Rough figures, taken from calculations and perturbed at random

α-Al2O3 (R-3c), nearest-neighbor pair of substitutional lanthanum on the aluminum sublattice and gallium in place of one aluminum atom by approximate HSE06 -> fixed-charge binding energy for Ga_Al(0) + La_Al(+1) → Ga_Al–La_Al(+1) -0.1 eV
tetragonal SrTiO3, La_Sr-H_i complex by approximate HSE06 (remark: sensitive to the host's soft mode; the perfect host can distort, which the reference lacks) -> complex binding energy, La_Sr(+1) + H_i(+1) → La_Sr–H_i(+2) -0.29 eV
Hf0.5Zr0.5O2 in hafnia's polar orthorhombic form, with Hf and Zr in alternate (001) planes, carbon in place of one oxygen atom next to a Si_Hf substitution by approximate HSE06 (remark: some electrons of Si_Hf(-2) may be the host's own) -> binding energy for E_F pinned at the conduction band's bottom -0.49 eV
beta-Si3N4, vacancy left by a missing N atom adjacent to substitutional Ti on the Si site by approximate HSE06 -> charge-conserving binding energy for Ti_Si(0) + v_N(+1) → Ti_Si–v_N(+1) 1.05 eV
cubic CdTe, substitutional P on the Te site adjacent to a single P atom replacing Te by approximate HSE06 (remark: the host may rearrange around P_Te(+1)) -> fixed-charge binding energy (q = +2) 0.84 eV
A-type La2O3, first-neighbour pair formed by the H_i defect and substitutional Sr on the La site by approximate HSE06 -> binding energy in the neutral charge state 4.77 eV
diamond cubic Si (Fd-3m), Sb substituting for Si with one Ge atom in place of a host Si atom as its nearest neighbour by approximate HSE06 -> equilibrium binding energy at the valence band's top 0.42 eV
β-Ga2O3, nearest-neighbour configuration of the C_O substitutional defect and H at an interstitial site by approximate HSE06 (remark: C_O–H_i(+5) may not be converged; the host may rearrange around C_O–H_i(+5)) -> binding energy of the +5 complex -1.48 eV